ML estimates for materials that may not exist (not first-principles results):

When crystalline Zr3MoC4 on amorphous Al2O3 with 7 O/nm² between them is calculated with ML-r2SCAN meta-GGA (remark: a learned potential made the glass; this method failed a lab check), the effective work function (EWF) is 4.4 eV. We ran ML-r2SCAN meta-GGA on BaIr deposited on SiO₂ (remark: a learned potential made the glass; this method failed a lab check) and found that its effective work function (EWF) is 2.8 eV. When largely disordered Ba₃Ru deposited on Al₂O₃, with 4.5 O/nm² at the interface is calculated with ML-r2SCAN meta-GGA (remark: a learned potential made the glass; this method failed a lab check), the effective work function (EWF) is 2.9 eV. We ran ML-r2SCAN meta-GGA on Cr₃Ag deposited on ZrO₂, with 4.5 O/nm² at the interface (remark: a learned potential made the glass; this method failed a lab check) and found that its effective work function (EWF) is 4.3 eV. We ran ML-r2SCAN meta-GGA on crystalline Mo₃Cd deposited on ZrO₂ (remark: a learned potential made the glass; this method failed a lab check) and found that its effective work function (EWF) is 3.9 eV. When IrSi₃ deposited on HfO₂, with 2 O/nm² at the interface is calculated with ML-r2SCAN meta-GGA (remark: a learned potential made the glass; this method failed a lab check), the effective work function (EWF) is 3.9 eV. When PtRe deposited on ZrO₂ is calculated with ML-r2SCAN meta-GGA (remark: a learned potential made the glass; this method failed a lab check), the effective work function (EWF) is 4.6 eV. We ran ML-r2SCAN meta-GGA on Pd₃Rh deposited on ZrO₂ (remark: a learned potential made the glass; this method failed a lab check) and found that its effective work function (EWF) is 4.9 eV.